Q: What does ML-r2SCAN give for SrCr$_{2}$O$_{4}$ (space group I4$_{1}$/a)?
A: The I$_{IR}$ of the strongest band is 1482 km/mol.

Task: estimate the ML-r2SCAN+rVV10 and r2SCAN result for B$_{14}$Se$_{5}$ (space group Cm).
Answer: I$_{IR}$ of the strongest band 275 km/mol

Q: What does ML-r2SCAN+U and PBEsol+U give for Rb3RhIrI9 (space group P-6m2)?
A: The I$_{IR}$ of the strongest band is 188 km/mol.

Q: What does ML-PBEsol+U give for BaMoO4 (space group P-1)?
A: The I$_{IR}$ of the strongest band is 804 km/mol.

Task: estimate the ML-r2SCAN result for Sr$_{3}$Bi$_{2}$O$_{6}$ (space group I4/mmm).
Answer: I$_{IR}$ of the strongest band 3832 km/mol

Q: What does ML-r2SCAN give for FrLiLa$_{2}$F$_{8}$ (space group Cmcm)?
A: The I$_{IR}$ of the strongest band is 655 km/mol.

Q: What does ML-r2SCAN+U and HSE06 give for Li2U3(HSO3)4(SO4)2 (space group C2/m)?
A: The I$_{IR}$ of the strongest band is 5465 km/mol.

Task: estimate the ML-r2SCAN result for AgBSe$_{2}$ (space group I$\bar{4}$2d).
Answer: I$_{IR}$ of the strongest band 592 km/mol

Q: What does ML-PBEsol+U give for ErCo₂O₄ (space group #15)?
A: The I$_{IR}$ of the strongest band is 906 km/mol.

Q: What does ML-r2SCAN+rVV10 and r2SCAN give for BaMn$_{2}$PtSe$_{4}$ (space group I222)?
A: The I$_{IR}$ of the strongest band is 256 km/mol.

Q: What does ML-r2SCAN give for TiNb(AsO4)3 (space group P42/nmc)?
A: The I$_{IR}$ of the strongest band is 6179 km/mol.

Q: What does ML-r2SCAN+rVV10 and r2SCAN give for Zn2P2Se6 (space group R-3)?
A: The I$_{IR}$ of the strongest band is 1093 km/mol.

Q: What does ML-r2SCAN+rVV10 and r2SCAN give for Y$_{2}$CdSe$_{4}$ (space group Fd$\bar{3}$m)?
A: The I$_{IR}$ of the strongest band is 1316 km/mol.

Q: What does ML-r2SCAN+rVV10 and r2SCAN give for BeCdAg8P4 (space group I-42m)?
A: The I$_{IR}$ of the strongest band is 1612 km/mol.

Q: What does ML-r2SCAN give for Ba2Ta6O15(GeO3)2 (space group C2/m)?
A: The I$_{IR}$ of the strongest band is 5884 km/mol.

Task: estimate the ML-r2SCAN+rVV10 and r2SCAN result for Ag$_{2}$MgGeS$_{4}$ (space group I$\bar{4}$2m).
Answer: I$_{IR}$ of the strongest band 832 km/mol

Task: estimate the ML-r2SCAN result for calcium metaantimonate (CaSb$_{2}$O$_{6}$) (space group P$\bar{3}$1m).
Answer: I$_{IR}$ of the strongest band 2524 km/mol

Q: What does ML-r2SCAN+rVV10 and r2SCAN give for Sb$_{4}$Se$_{3}$Ge$_{3}$ (space group Pmc2$_{1}$)?
A: The I$_{IR}$ of the strongest band is 615 km/mol.

Q: What does ML-r2SCAN give for Li4Ga3Ge3O12Br (space group P-43n)?
A: The I$_{IR}$ of the strongest band is 3913 km/mol.

Task: estimate the ML-r2SCAN and HSE06 result for Ca$_{2}$TbRuO$_{6}$ (space group P2$_{1}$/c).
Answer: I$_{IR}$ of the strongest band 1715 km/mol

Q: What does ML-r2SCAN+rVV10 and r2SCAN give for K$_{3}$MgBr$_{5}$ (space group I4/mcm)?
A: The I$_{IR}$ of the strongest band is 226 km/mol.

Task: estimate the ML-r2SCAN result for Mg$_{3}$Al$_{2}$TlInN$_{6}$ (space group C2/m).
Answer: I$_{IR}$ of the strongest band 2450 km/mol

Task: estimate the ML-r2SCAN result for K$_{5}$VTe$_{4}$F$_{2}$ (space group Amm2).
Answer: I$_{IR}$ of the strongest band 541 km/mol

Q: What does ML-r2SCAN give for Zn$_{2}$Ge$_{2}$As$_{3}$P (space group C2)?
A: The I$_{IR}$ of the strongest band is 273 km/mol.